Calculated results with some random noise added

{"compound": "ordered Hf₀.₅Zr₀.₅O₂", "space_group": "Pc, #7", "system": "oxygen divacancy (V_O–V_O), alloy with ordered site occupancy", "method": "approximate HSE06", "trap level Et − Ev (0/+) [eV]": 3.97}
{"compound": "diamond-cubic Si", "system": "interstitial Zr diffusion, q = +1, unpaired electrons: 3", "method": "approximate r2SCAN", "remark": "If the spin changes on the way, to 1 unpaired electrons, the barrier in r2SCAN could be as low as 2.15 eV; If the spin changes on the way, to 1 unpaired electrons, the barrier in HSE06 could be as low as 2.20 eV", "barrier to long-range migration in three dimensions [eV]": 2.07}